{"formula": "tetragonal Al₂GeN₄Zn", "sg": "P4̄2m", "xc": "ML-DD-RSH-CAM with spin-orbit coupling", "estimated energy gap [eV]": 4.7}
{"formula": "trigonal Ba₄Cd₂S₅Se", "sg": "P3m1", "xc": "ML-HSE", "estimated energy gap [eV]": 2.5}
{"formula": "hexagonal F₄NaTl", "sg": "P6₃mc", "xc": "ML-HSE", "estimated energy gap [eV]": 4.3}
{"formula": "rhombohedral Cl₁₈Nb₆Rb₂Sc", "sg": "R3̄", "xc": "ML-HSE", "estimated energy gap [eV]": 1.1}
{"formula": "KErZnTe3", "sg": "Cmcm", "xc": "ML-HSE06+D3", "remark": "4f levels left out", "estimated energy gap [eV]": 2.0}
{"formula": "monoclinic La₂MgO₆Sn", "sg": "P2₁/c", "xc": "ML-DD-r²SCANH with spin-orbit coupling", "estimated energy gap [eV]": 7.0}
{"formula": "La3AlSi2Os2S6", "sg": "Cmc21", "xc": "ML-HSE", "estimated energy gap [eV]": 1.4}
{"formula": "trigonal As₂Nb₂O₁₂RaSr", "sg": "P312", "xc": "ML-HSE", "estimated energy gap [eV]": 4.1}
{"formula": "tetragonal Br₄CaK₂", "sg": "I4̄2d", "xc": "ML-HSE", "estimated energy gap [eV]": 5.7}
{"formula": "monoclinic HfO₈PbTi₂", "sg": "C2/c", "xc": "ML-HSE", "estimated energy gap [eV]": 3.6}
{"formula": "NiScAsF2", "sg": "P3m1", "xc": "ML-HSEsol", "estimated energy gap [eV]": 0.5}
{"formula": "triclinic BO₃Sc", "sg": "P1̄", "xc": "ML-HSE", "estimated energy gap [eV]": 6.3}
{"formula": "monoclinic Cd₁₁Rb₁₂Sb₁₂Se₃₆Sr", "sg": "Cm", "xc": "ML-HSEsol", "estimated energy gap [eV]": 2.0}
{"formula": "LiAu2TaSe4", "sg": "P-42m", "xc": "ML-HSE", "estimated energy gap [eV]": 1.9}
{"formula": "cubic C₃₆Si₃₇", "sg": "I4̄3m", "xc": "ML-HSE", "estimated energy gap [eV]": 2.2}
{"formula": "rhombohedral AsBa₂Li₂SbTe₆", "sg": "R3̄", "xc": "ML-HSE", "estimated energy gap [eV]": 1.0}